Estimates for ideal, clean interfaces

| compound | theory | remark | W_sep [J/m²] |
|---|---|---|---|
| tetragonal Cu2HgGeS4 (110)/tetragonal Sr2TiO4 (001) interface | ML-estimated r2SCAN+rVV10 | - | 0.61 |
| C2/m CoGe(001) on Pnnm CaCl2(010) | ML-estimated r2SCAN+rVV10 | this method failed a lab check: work of separation | 0.78 |
| 413 MAX phase AlTi4N3 (0001)/cubic antiperovskite Sr3BiN (100) interface | ML-estimated r2SCAN+rVV10 | this method failed a lab check: work of separation | 1.97 |
| Fm-3m K2Pt(110) on I-42d CuGaS2(110) | ML-estimated r2SCAN+rVV10 | - | 1.09 |
| orthorhombic RuGa2 (111)/PuBr3-type DyCl3 (001) interface | ML-estimated r2SCAN+rVV10 | - | 0.48 |
| cubic CaTe (100)/rhombohedral GaBO3 (10-14) interface | ML-estimated r2SCAN+rVV10 | - | 0.73 |
| H-phase Ti2AlN (10-10)/ζ-Fe2N-type W2C (101) interface | ML-estimated r2SCAN+rVV10 | - | 3.39 |
| tetragonal Ti5Se4 (100)/hexagonal TaB2 (10-11) interface | ML-estimated r2SCAN+rVV10 | - | 0.87 |
| cubic Fe3O4 (110)/cubic MgAg (110) interface | ML-estimated r2SCAN+rVV10 | - | 1.72 |
| trigonal Sc2C (01-11)/orthorhombic Ta5B6 (010) interface | ML-estimated r2SCAN+rVV10 | - | 3.97 |
| tetragonal CuGaSe2 (110)/rhombohedral BiAlO3 (11-20) interface | ML-estimated r2SCAN+rVV10 | - | 1.19 |
| tetragonal LiOH (001)/tetragonal ThOS (001) interface | ML-estimated r2SCAN+rVV10 | - | 0.24 |